NiAl(110) deposited on TiO2(001) (brookite type) was studied in ML-r²SCAN+rVV10 (remark: this method failed a lab check), where its reversible work per unit area to separate the interface into two free surfaces equals 1.12 J/m². Cd(0001) deposited on rock salt-type HfC(110) was studied in ML-r²SCAN+rVV10 (remark: this method failed a lab check), where its reversible work per unit area to separate the interface into two free surfaces equals 2.47 J/m². Tl(0001) on NaTaO3(010) (orthorhombic perovskite structure) was studied in ML-r²SCAN+rVV10 (remark: this method failed a lab check), where its reversible work per unit area to separate the interface into two free surfaces equals 0.40 J/m². Within ML-r²SCAN+rVV10, Al3Sc(111) deposited on B-terminated rhenium diboride-type ReB2(0001) (remark: this method failed a lab check) is found to have a reversible work per unit area to separate the interface into two free surfaces of 2.63 J/m². Within ML-r²SCAN+rVV10, Sb(0001) deposited on molybdite-type MoO3(100) (remark: this method failed a lab check) is found to have a reversible work per unit area to separate the interface into two free surfaces of 0.36 J/m². Sr(111) deposited on rock salt-type VC(110) was studied in ML-r²SCAN+rVV10 (remark: this method failed a lab check), where its reversible work per unit area to separate the interface into two free surfaces equals 2.67 J/m². La(001) deposited on rock salt-type TiN(001) was studied in ML-r²SCAN+rVV10 (remark: this method failed a lab check), where its reversible work per unit area to separate the interface into two free surfaces equals 1.79 J/m². Within ML-r²SCAN+rVV10, Bi(0001) deposited on rock salt-type KBr(110) (remark: this method failed a lab check) is found to have a reversible work per unit area to separate the interface into two free surfaces of 0.20 J/m². Zn(0001) deposited on scheelite-type BaWO4(101) was studied in ML-r²SCAN+rVV10 (remark: this method failed a lab check), where its reversible work per unit area to separate the interface into two free surfaces equals 0.46 J/m². Sr(111) deposited on zircon-type ZrSiO4(101) was studied in ML-r²SCAN+rVV10 (remark: this method failed a lab check), where its reversible work per unit area to separate the interface into two free surfaces equals 1.46 J/m². Mo(110) deposited on β-NaFeO2-type MgSiN2(010) was studied in ML-r²SCAN+rVV10 (remark: this method failed a lab check), where its reversible work per unit area to separate the interface into two free surfaces equals 2.57 J/m². Within ML-r²SCAN+rVV10, Au(001) deposited on rutile-type SnO2(101) (remark: this method failed a lab check) is found to have a reversible work per unit area to separate the interface into two free surfaces of 1.22 J/m². Within ML-r²SCAN+rVV10, Ir(001) on ReB2(11−20) (rhenium diboride structure) (remark: this method failed a lab check) is found to have a reversible work per unit area to separate the interface into two free surfaces of 5.91 J/m². Li(110) deposited on ruthenium diboride-type OsB2(210) was studied in ML-r²SCAN+rVV10 (remark: this method failed a lab check), where its reversible work per unit area to separate the interface into two free surfaces equals 2.74 J/m². Ta(110) deposited on C-terminated tungsten carbide-type MoC(0001) was studied in ML-r²SCAN+rVV10 (remark: this method failed a lab check), where its reversible work per unit area to separate the interface into two free surfaces equals 6.59 J/m². Within ML-r²SCAN+rVV10, Pt3Sn(111) deposited on fluorite-type NiSi2(111) (remark: this method failed a lab check) is found to have a reversible work per unit area to separate the interface into two free surfaces of 2.94 J/m². Within ML-r²SCAN+rVV10, CuPd(110) deposited on Al2O3(01−12) (corundum type) (remark: this method failed a lab check) is found to have a reversible work per unit area to separate the interface into two free surfaces of 1.36 J/m². TiN(001) deposited on B-terminated aluminium diboride-type ScB2(11−21) was studied in ML-r²SCAN+rVV10 (remark: this method failed a lab check), where its reversible work per unit area to separate the interface into two free surfaces equals 2.36 J/m². Within ML-r²SCAN+rVV10, Ga(010) deposited on rock salt-type MgO(110) (remark: this method failed a lab check) is found to have a reversible work per unit area to separate the interface into two free surfaces of 1.54 J/m². Within ML-r²SCAN+rVV10, Na(110) deposited on Ti-terminated 312 MAX-type Ti3AlC2(0001) (remark: this method failed a lab check) is found to have a reversible work per unit area to separate the interface into two free surfaces of 1.39 J/m². Within ML-r²SCAN+rVV10, Zn(0001) deposited on Ti-terminated tetragonal perovskite-type PbTiO3(100) (remark: this method failed a lab check) is found to have a reversible work per unit area to separate the interface into two free surfaces of 0.71 J/m². NiAl(110) deposited on Al2O3(0001) (corundum type) was studied in ML-r²SCAN+rVV10 (remark: this method failed a lab check), where its reversible work per unit area to separate the interface into two free surfaces equals 1.28 J/m². Mo(110) on Ta3N5(110) (pseudobrookite structure) was studied in ML-r²SCAN+rVV10 (remark: this method failed a lab check), where its reversible work per unit area to separate the interface into two free surfaces equals 2.71 J/m². Ba(110) deposited on lithium niobate-type LiTaO3(11−20) was studied in ML-r²SCAN+rVV10 (remark: this method failed a lab check), where its reversible work per unit area to separate the interface into two free surfaces equals 1.40 J/m². Al(111) deposited on anti-CdI2-type Nb2C(01−11) was studied in ML-r²SCAN+rVV10 (remark: this method failed a lab check), where its reversible work per unit area to separate the interface into two free surfaces equals 3.11 J/m². Bi(0001) deposited on β-YF3-type YF3(001) was studied in ML-r²SCAN+rVV10 (remark: this method failed a lab check), where its reversible work per unit area to separate the interface into two free surfaces equals 0.30 J/m². Within ML-r²SCAN+rVV10, Sb(0001) on CaF2(110) (fluorite structure) (remark: this method failed a lab check) is found to have a reversible work per unit area to separate the interface into two free surfaces of 0.24 J/m². K(110) on MgTiO3(10−14) (ilmenite structure) was studied in ML-r²SCAN+rVV10 (remark: this method failed a lab check), where its reversible work per unit area to separate the interface into two free surfaces equals 0.62 J/m². Os(0001) on PbWO4(001) (scheelite structure) was studied in ML-r²SCAN+rVV10 (remark: this method failed a lab check), where its reversible work per unit area to separate the interface into two free surfaces equals 1.03 J/m². Pb(111) deposited on Al-terminated 211 MAX-type Ti2AlC(0001) was studied in ML-r²SCAN+rVV10 (remark: this method failed a lab check), where its reversible work per unit area to separate the interface into two free surfaces equals 1.23 J/m². Cu3Au(111) deposited on SiO2(111) (α-cristobalite type) was studied in ML-r²SCAN+rVV10 (remark: this method failed a lab check), where its reversible work per unit area to separate the interface into two free surfaces equals 0.63 J/m².